crystal  symmetry  method  energy separation ΔE to the next valence band [eV]
KSb2O4(PO4)  C2/m  ML-r²SCAN  0.04
cubic Na<sub>4</sub>CaIrPd<sub>3</sub>F<sub>15</sub>  Im-3  ML-r²SCAN  0.00
tetragonal Rb<sub>3</sub>Na<sub>2</sub>GaMo<sub>4</sub>O<sub>16</sub>  I-42d  ML-r²SCAN  0.00
hexagonal SrMg<sub>3</sub>As<sub>3</sub>  P-62m  ML-r2SCAN+rVV10  0.01
monoclinic SnGe<sub>2</sub>Se<sub>6</sub>  C2/c  ML-r2SCAN+rVV10  0.10
rhombohedral (NH<sub>4</sub>)<sub>4</sub>Rh(NO<sub>3</sub>)K<sub>6</sub>  R32  ML-r2SCAN+rVV10  0.00
tetragonal ordered MgSn<sub>0.5</sub>Ge<sub>0.5</sub>P<sub>2</sub>  I-4  ML-r²SCAN  0.02
rhombohedral ZnGa<sub>4</sub>P<sub>4</sub>S  R3m  ML-r²SCAN  0.00
orthorhombic Sr<sub>2</sub>TiSiO<sub>6</sub>  Pmc2<sub>1</sub>  ML-r²SCAN  0.00
rhombohedral In<sub>3</sub>O<sub>3</sub>(VO<sub>4</sub>)  R3m  ML-r²SCAN  0.01
trigonal CsHfAlP<sub>4</sub>S<sub>13</sub>  P3m1  ML-r2SCAN+rVV10  0.01
monoclinic ordered K<sub>1.5</sub>Rb<sub>0.5</sub>AgP  Pm  ML-r2SCAN+rVV10  0.30
Cs4KSrAmF13  Pm-3m  ML-r²SCAN  0.01
rhombohedral Ba<sub>2</sub>CaMgC<sub>4</sub>O<sub>12</sub>  R3m  ML-r²SCAN  0.09
triclinic K<sub>2</sub>RbCa<sub>3</sub>Bi<sub>2</sub>  P1  ML-r2SCAN+rVV10  0.16
tetragonal Ac<sub>4</sub>Si<sub>2</sub>O<sub>7</sub>Te<sub>3</sub>  I4<sub>1</sub>/amd  ML-r²SCAN  0.01
orthorhombic KSnAsS<sub>5</sub>  Pbam  ML-r²SCAN  0.00
monoclinic C<sub>18</sub>H<sub>18</sub>O<sub>6</sub>Zn  C2  ML-r2SCAN+rVV10  0.03
Li4PdP2S8  P-1  ML-r²SCAN  0.12
FrCaPSe4  P21/m  ML-r2SCAN+rVV10  0.10
cubic Co<sub>2</sub>MnO<sub>5</sub>  I-43m  ML-r²SCAN  0.00
rhombohedral Na<sub>3</sub>VO<sub>3</sub>S  R3c  ML-r²SCAN  0.00
monoclinic FrCu<sub>2</sub>ICl<sub>2</sub>  P2<sub>1</sub>/m  ML-r2SCAN+rVV10  0.01
cubic CaY<sub>6</sub>Hg<sub>3</sub>O<sub>13</sub>  I-43m  ML-r²SCAN  0.00
trigonal Rb<sub>2</sub>Cd<sub>2</sub>Si<sub>2</sub>O<sub>7</sub>  P-31m  ML-r²SCAN  0.01
monoclinic KAlF<sub>4</sub>  C2/c  ML-r²SCAN  0.01
orthorhombic Mn<sub>2</sub>Te<sub>2</sub>O<sub>5</sub>  Ima2  ML-r2SCAN+rVV10  0.15
monoclinic C<sub>9</sub>H<sub>13</sub>NO<sub>6</sub>  P2<sub>1</sub>  ML-r2SCAN+rVV10  0.00
monoclinic Ag<sub>2</sub>TiO<sub>2</sub>S  C2/c  ML-r²SCAN  0.23
tetragonal AcInO<sub>3</sub>  I4/m  ML-r²SCAN  0.02
Mg3ZnO4  Pmmm  ML-r²SCAN  0.22
triclinic TiRaO<sub>3</sub>  P-1  ML-r2SCAN+rVV10  0.02